Estimates, from a fitted model

For each compound: ML-estimated index of refraction; ML-estimated enthalpy of formation from the elements [eV/atom]
K<sub>2</sub>MgAs<sub>4</sub>H<sub>8</sub>O<sub>16</sub> is 1.57 -1.6
TmFe3(BO3)4 is 2.02 -2.5
TlRbS is 2.33 -0.8
InCoAg2Cl7 is 1.84 -1.0
MgGaSiO4(OH) is 1.70 -2.6
Ge<sub>2</sub>N<sub>6</sub>Na<sub>4</sub>Sr<sub>3</sub> is 2.15 -0.59
MgHo<sub>4</sub>O<sub>7</sub> is 1.92 -3.8
Sb<sub>0.3</sub>Ce<sub>0.7</sub>SBr is 2.47 -1.8